# Machine-learning estimates (not calculations)

[ML-r2SCAN with hybrid band edges] GaN channel with an a-Sm0.7Zn0.3O1.35 dielectric (remark: a learned potential made the glass; this method failed a lab check; 4f levels left out): electron barrier = 0.79 eV
[ML-r2SCAN with hybrid band edges] GaAs channel with an a-Ge0.9Hf0.1O1.22N0.52 dielectric (remark: a learned potential made the glass; this method failed a lab check): electron barrier = 0.71 eV
[ML-r2SCAN with hybrid band edges] Si channel with an a-La0.6P0.4O1.16N0.5 dielectric (remark: a learned potential made the glass; this method failed a lab check): electron barrier = 2.18 eV
[ML-r2SCAN with hybrid band edges] GaN channel with an a-Zr0.7Si0.3S1.45N0.36 dielectric (remark: a learned potential made the glass; this method failed a lab check): electron barrier = 0.93 eV
[ML-r2SCAN with hybrid band edges] monolayer WSe2 channel with an a-Ti0.8Si0.2O2 dielectric (remark: a learned potential made the glass; this method failed a lab check): electron barrier = -0.14 eV
[ML-r2SCAN with hybrid band edges] amorphous Hf0.6Al0.4O1.8 on monolayer MoS2 (remark: a learned potential made the glass; this method failed a lab check): electron barrier = 2.39 eV
[ML-r2SCAN with hybrid band edges] InAs channel with an a-NbYO4 dielectric (remark: a learned potential made the glass; this method failed a lab check): electron barrier = 2.56 eV
[ML-r2SCAN with hybrid band edges] InGaP2 channel with an a-Si0.9Ho0.1O1.95 dielectric (remark: a learned potential made the glass; this method failed a lab check; 4f levels left out): electron barrier = 3.62 eV
[ML-r2SCAN with hybrid band edges] SiGe channel with an a-Zn0.8Ge0.2O1.2 dielectric (remark: a learned potential made the glass; this method failed a lab check): electron barrier = -0.28 eV
[ML-r2SCAN with hybrid band edges] 4H-SiC channel with an a-Zr0.6Ti0.4O2 dielectric (remark: a learned potential made the glass; this method failed a lab check): electron barrier = -0.12 eV
[ML-r2SCAN with hybrid band edges] GaN channel with an a-Hf0.9Nb0.1S1.25N0.53 dielectric (remark: a learned potential made the glass; this method failed a lab check): electron barrier = 0.65 eV
[ML-r2SCAN with hybrid band edges] GaN channel with an a-Er0.9Mg0.1O1.05N0.26 dielectric (remark: a learned potential made the glass; this method failed a lab check; 4f levels left out): electron barrier = 1.03 eV
[ML-r2SCAN with hybrid band edges] amorphous Ho0.7Mg0.3O1.35 on InSb (remark: a learned potential made the glass; this method failed a lab check; 4f levels left out): electron barrier = 2.97 eV
[ML-r2SCAN with hybrid band edges] GaSb channel with an a-Dy2O3 dielectric (remark: a learned potential made the glass; this method failed a lab check; 4f levels left out): electron barrier = 1.92 eV
[ML-r2SCAN with hybrid band edges] monolayer MoS2 channel with an a-Tb0.8Sr0.2O1.02N0.25 dielectric (remark: a learned potential made the glass; this method failed a lab check; 4f levels left out): electron barrier = 2.58 eV
[ML-r2SCAN with hybrid band edges] monolayer MoTe2 channel with an a-B2Hf2O7 dielectric (remark: a learned potential made the glass; this method failed a lab check): electron barrier = 1.97 eV